Neural-network predictions for known or invented materials (not calculations):

| formula | theory | φBn [eV] |
|---|---|---|
| Pb(111) bonded to CdF2(110) (fluorite type) | ML-r2SCAN+rVV10 with HSE06 band edges | 0.54 |
| Cr(110) bonded to KMgF3(110) (cubic perovskite type) | ML-r2SCAN+rVV10 with HSE06 band edges | 3.04 |
| Au(001) on TiO2-ended BaTiO3(001) (cubic perovskite structure) | ML-r2SCAN+rVV10 with HSE06 band edges | 0.38 |
| Ti(0001) bonded to MgWO4(010) (wolframite type) | ML-r2SCAN+rVV10 with HSE06 band edges | 0.58 |
| TiN(001) on LiYF4(101) (scheelite structure) | ML-r2SCAN+rVV10 with HSE06 band edges | 2.59 |
| TiAl(101) bonded to Si3N4(0001) (β-silicon nitride structure) | ML-r2SCAN+rVV10 with HSE06 band edges | 3.47 |
| Na(110) on Ta2O5(100) (B-type pentoxide structure) | ML-r2SCAN+rVV10 with HSE06 band edges | 0.26 |
| Pd(111) on Mg-ended KMgF3(001) (cubic perovskite structure) | ML-r2SCAN+rVV10 with HSE06 band edges | 5.28 |
| Cd(0001) on SrMoO4(112) (scheelite structure) | ML-r2SCAN+rVV10 with HSE06 band edges | 0.90 |
| Rh(111) bonded to ThO2(111) (fluorite type) | ML-r2SCAN+rVV10 with HSE06 band edges | 2.88 |
| Tl(0001) bonded to PbWO4(001) (scheelite type) | ML-r2SCAN+rVV10 with HSE06 band edges | 0.82 |
| Pb(001) bonded to LaInO3(010) (orthorhombic perovskite type) | ML-r2SCAN+rVV10 with HSE06 band edges | 1.59 |
| Rh(001) bonded to Cu2O(111) (cuprite type) | ML-r2SCAN+rVV10 with HSE06 band edges | 1.13 |
| Zn(0001) bonded to La2SiO5(100) (X1 oxyorthosilicate type) | ML-r2SCAN+rVV10 with HSE06 band edges | 2.53 |
| Pd(001) on ZrSiO4(100) (zircon structure) | ML-r2SCAN+rVV10 with HSE06 band edges | 2.55 |
| Ir(001) bonded to Ga2O3(100) (β-gallia structure) | ML-r2SCAN+rVV10 with HSE06 band edges | 0.85 |
| CuAu(101) bonded to CuAlO2(01−12) (delafossite type) | ML-r2SCAN+rVV10 with HSE06 band edges | 1.82 |
| Pb(001) bonded to CaSnO3(001) (orthorhombic perovskite type) | ML-r2SCAN+rVV10 with HSE06 band edges | 0.67 |
| Co(0001) bonded to MgSiN2(010) (β-NaFeO2 type) | ML-r2SCAN+rVV10 with HSE06 band edges | 2.88 |
| Nb(110) bonded to CdF2(110) (fluorite type) | ML-r2SCAN+rVV10 with HSE06 band edges | -0.04 |
| CoAl(110) bonded to La2O3(0001) (A-type sesquioxide type) | ML-r2SCAN+rVV10 with HSE06 band edges | 2.11 |
| Ga(010) on BiOCl(001) (matlockite structure) | ML-r2SCAN+rVV10 with HSE06 band edges | 0.15 |
| Tl(0001) bonded to CaO(001) (rock salt type) | ML-r2SCAN+rVV10 with HSE06 band edges | 2.72 |
| K(110) bonded to ZnTiO3(0001) (ilmenite type) | ML-r2SCAN+rVV10 with HSE06 band edges | 0.74 |
| Pb(111) on KBr(110) (rock salt structure) | ML-r2SCAN+rVV10 with HSE06 band edges | 2.38 |
| CuAu(101) bonded to ThO2(110) (fluorite type) | ML-r2SCAN+rVV10 with HSE06 band edges | 3.58 |
| Pb(111) on SiO2(100) (rutile structure) | ML-r2SCAN+rVV10 with HSE06 band edges | 1.69 |
| Zr(0001) bonded to YOF(0001) (rhombohedral oxyfluoride type) | ML-r2SCAN+rVV10 with HSE06 band edges | 1.92 |
| Ti(0001) on MgF2(100) (rutile structure) | ML-r2SCAN+rVV10 with HSE06 band edges | 2.41 |
| Cd(0001) on KCl(110) (rock salt structure) | ML-r2SCAN+rVV10 with HSE06 band edges | 2.63 |
| CuAu(101) bonded to Hf-terminated SrHfO3(010) (orthorhombic perovskite type) | ML-r2SCAN+rVV10 with HSE06 band edges | 2.83 |
| Bi(0001) on ZrO2(100) (polar orthorhombic hafnia structure) | ML-r2SCAN+rVV10 with HSE06 band edges | 1.59 |